Surrogate-model predictions

| Formula | Theory | Remark | Work of separation [J/m²] |
|---|---|---|---|
| orthorhombic ScSi(111) on rhombohedral MoB2(10-11) | surrogate r2SCAN+rVV10 | - | 3.16 |
| cubic Nb3Sn(100) on rock-salt KH(100) | surrogate r2SCAN+rVV10 | this method failed a lab check: work of separation | 0.93 |
| hexagonal LiPd(0001) on trigonal MgBr2(0001) | surrogate r2SCAN+rVV10 | this method failed a lab check: work of separation | 0.37 |
| cubic AcH2(110) on orthorhombic BiTi8O7(010) | surrogate r2SCAN+rVV10 | - | 1.57 |